Properties predicted by machine learning for real and hypothetical materials.

ML-r²SCAN+rVV10 gives Cu2ZnSiSe2S2 [C2] an ε_s of 9.7.
ML-r²SCAN+rVV10 predicts that 1L SnS contacted by Ru(10-10) has a W_ad (unrelaxed) of 3.16 J m⁻².
ML-DFT-r2SCAN gives Y2Ru5SiB2 [P4mm] a ħω_p of 3.82 eV.
ML-DFT-r2SCAN predicts that CrOs on amorphous ZrO2 (remark: a learned potential made the glass; this method failed a lab check) has a Φ_m,eff of 4.27 eV.